Output of a DFT surrogate for possibly hypothetical materials (not calculations):

crystal; space group; case; theory; remark; formation energy with Fermi level in mid gap [eV]
Al2Ag2TeS3; No. 5; Si atom occupying an Al lattice site, in the growth that favours it most; ML-r²SCAN with HSE06 band edges; further charges may be stable; 0.59